Estimates, from a fitted model

Table. ML-estimated atomic volume Ω [Å³].
monoclinic K4BaSi3O9 (space group C2, No. 5): 16.2
Li4BH10C3: 8.8
SnHg6P4F6: 19.3
YbSiAg2: 18.6
Rb2Cs2P2H6O3F10: 15.6
GdCuCo2O8: 12.2
Si5Tm2Ni3: 14.8
KDyV4O12: 14.8
ScH5C2N9: 10.8
Ba2CuSe3: 29
C7H8AuN2O: 10.4
ErO0.47F0.53BiSe2: 23
SrH6TeGe2O10: 11.1
Li2AlTiAs3O12: 12.1
BaSnP2S8: 25
Ba10Mg2Sb9: 39
Tm2Ge5Ru3: 16.9
K3Na3Ta8As5O35: 14.7
Rb2CsMoO6: 19.9
CaAl2H12Si2O14: 8.3
H8C2ISO: 12.2
Cu3P11: 17.8
ErBi2NO4: 15.1
Fe0.05Mo0.95: 15.4